Please note that all values here are machine-learned estimates of the indicated method's results, not actual calculations or measurements. Some random noise has been added.

The ML-r2SCAN result for the dopant segregation energy (best interface site relative to the semiconductor interior, negative if the interface is preferred) of C at a site normally held by Si at the interface that Si(111) forms with Zr (hcp) (remark: an idealized interface) is -1.4 eV.
According to ML-r2SCAN, the interface segregation energy (lowest-energy interface site minus semiconductor bulk site) for interstitial Mn located at the Si(001)/Nb3Ge boundary (remark: an idealized interface) equals -2.7 eV.
The segregation energy per atom (most stable interface position minus a position inside the semiconductor) obtained with ML-r2SCAN for the N-on-Si substitution placed at the Mo3Ge-on-Si(110) interface (remark: an idealized interface) is about -1.4 eV.
Modelling a single Se atom replacing Si placed at the Ta2Co-on-Si(111) interface (remark: an idealized interface) with ML-r2SCAN, one finds that the segregation energy (minimum dopant energy over interface sites minus its energy within the semiconductor) is about -1.89 eV.
